| crystal | symmetry | method | result |
|---|---|---|---|
| CdSb2F8 | C2/m | ML-r²SCAN and r²SCAN+rVV10 | high-frequency dielectric constant ε∞ 2.81 |
| Ca₁₅O₄₈OsSn₁₆ | R3 | ML-r2SCAN | high-frequency dielectric constant ε∞ 4.13 |
| BaO₁₃Sr₂Ta₃V | P1̄ | ML-r²SCANh | high-frequency dielectric constant ε∞ 3.65 |
| B₂FeGeO₆ | P1̄ | ML-r²SCAN+U and HSE06 | high-frequency dielectric constant ε∞ 3.34 |
| ZnP2 | P-6m2 | ML-r²SCAN and r²SCAN+rVV10 | high-frequency dielectric constant ε∞ 9.6 |
| SrAl2O(BiO3)2 | R32 | ML-PBE0 | high-frequency dielectric constant ε∞ 3.11 |
| AuCd₇Cs₁₄RbSe₂₉Sn₇ | C2/c | ML-r2SCAN | ε_elec from r2SCAN 4.74 |
| Mo₆S₂Se₆Th | R3̄ | ML-r²SCAN+rVV10 and PBEsol+U | high-frequency dielectric constant ε∞ 17.5 |
| AcBi₃S₆ | P2₁/m | ML-HSE06 | high-frequency dielectric constant ε∞ 8.7 |
| AsGaPSc | R3m | ML-r2SCAN | high-frequency dielectric constant ε∞ 12.4 |
| I₂Li₅N | R3̄m | ML-HSE06 | high-frequency dielectric constant ε∞ 4.06 |
| AgAlCdF₆ | P3̄1c | ML-HSE06 | high-frequency dielectric constant ε∞ 2.17 |
| HMg₂N | Fd3̄m | ML-HSE06 | high-frequency dielectric constant ε∞ 4.38 |
| BF₂NO₅S | P1 | ML-r2SCAN | high-frequency dielectric constant ε∞ 2.38 |
| dirubidium carbonate (Rb₂CO₃) | P2₁/c | ML-HSE06 | high-frequency dielectric constant ε∞ 2.27 |
| Sc3AsS3 | R3m | ML-HSE06 | high-frequency dielectric constant ε∞ 8.7 |
| Cu₂Mg₂P₄Sr₃ | P3̄m1 | ML-HSE06 | high-frequency dielectric constant ε∞ 8.1 |
| Ca2TiCrPO9 | Pc | ML-HSE06 | high-frequency dielectric constant ε∞ 3.91 |
| GaO₃Y | C2/m | ML-r2SCAN | ε_elec from r2SCAN 3.69 |
| B₃Ge₁₅Li₂Si₄ | R3̄m | ML-r2SCAN | ε_elec from r2SCAN 14.0 |
| Ni2Sr(PO4)2 | P21/c | ML-HSE06, on the structure from r²SCAN+U | high-frequency dielectric constant ε∞ 2.88 |
| SrCo2Cl6 | P-31m | ML-r²SCAN+U and HSE06 | high-frequency dielectric constant ε∞ 3.04 |
| HfN₁₆Ta₄Tb₄Ti₃ | Pbca | ML-r2SCAN | ε_elec from r2SCAN 11.3 |
| Ba₃O₂₀Si₄TeZn₆ | C2/m | ML-r2SCAN | high-frequency dielectric constant ε∞ 3.25 |
| KO₂₉Sb₃Ti₆W₃ | Cmcm | ML-HSE06 | high-frequency dielectric constant ε∞ 4.12 |
| BaO₁₆Pu₃TaU₃ | C2/m | ML-HSE06 | high-frequency dielectric constant ε∞ 5.48 |
| CoS₂Zn | P3m1 | ML-HSE06 | high-frequency dielectric constant ε∞ 5.83 |
| Ge₅Mg₉ | R3̄ | ML-r2SCAN | high-frequency dielectric constant ε∞ 23.7 |
| B₄CP₄Si | Cm | ML-r2SCAN | ε_elec from r2SCAN 9.2 |
| Cs₂Se₅Si₂ | C2/c | ML-r²SCAN and r²SCAN+rVV10 | high-frequency dielectric constant ε∞ 4.03 |
| Ca₂O₄Pt | P6̄2m | ML-r2SCAN | high-frequency dielectric constant ε∞ 5.07 |
| sodium metaperiodate (NaIO₄) | I4₁/a | ML-r2SCAN | high-frequency dielectric constant ε∞ 2.93 |